ML estimates for known or invented materials (not first-principles results):

amorphous SiO2/HfO2 gate stack with 75% P–25% W oxide dipole layer / ML-r²SCAN (remark: a learned potential made the glass; this method failed a lab check; the HfO2 is largely crystalline) / ΔV_th -0.462 V
amorphous SiO2/HfO2 with an oxide layer of 50% Al and 50% Sc / ML-r²SCAN (remark: a learned potential made the glass; this method failed a lab check; the HfO2 is largely crystalline) / ΔV_th -0.018 V
amorphous SiO2/HfO2 gate stack with 50% Pr–50% Mg oxide dipole layer / ML-r²SCAN (remark: a learned potential made the glass; this method failed a lab check; the HfO2 is largely crystalline) / ΔV_th -0.506 V
a-SiO2/AlO_x/a-HfO2 / ML-r²SCAN (remark: a learned potential made the glass; this method failed a lab check; the HfO2 is largely crystalline) / ΔV_th 0.200 V
amorphous SiO2/HfO2 with an oxide layer of 75% Cs and 25% La / ML-r²SCAN (remark: a learned potential made the glass; this method failed a lab check; the HfO2 is largely crystalline) / ΔV_th -1.866 V
amorphous SiO2/HfO2 gate stack with 50% Al–50% Rb oxide dipole layer / ML-r²SCAN (remark: a learned potential made the glass; this method failed a lab check; the HfO2 is largely crystalline) / ΔV_th -1.023 V
amorphous SiO2/HfO2 gate stack with 50% Lu–50% Ho oxide dipole layer / ML-r²SCAN (remark: a learned potential made the glass; this method failed a lab check; the HfO2 is largely crystalline) / ΔV_th -0.285 V
amorphous SiO2/HfO2 with an oxide layer of 75% Mg and 25% Sc / ML-r²SCAN (remark: a learned potential made the glass; this method failed a lab check; the HfO2 is largely crystalline) / ΔV_th -0.312 V